Correction: the ML-estimated microhardness of SrLaCuS3 is 2.21 GPa.